Estimates, from a fitted model

For each compound: ML-estimated static dielectric constant; ML-estimated E_g [eV]; ML-estimated modulus of compression [GPa]; ML-estimated atomic volume [Å³]
La0.15InBi0.85O3 [Pnma] 46.3 2.84 137 13.92
YScS3 20.6 2.16 78 21.3
NaH2IO [Pm-3m] 6.8 4.68 16.8 18.58
FeLaCaO4 27.0 2.48 137 13.04
Mg3PdO8Al2 9.2 2.82 166 9.97
Ni3ZrO5 13.1 3.29 187 10.27
MnCr2Se4 12.5 1.13 71 21.0
K2SrTiO4 10.3 4.60 55 17.11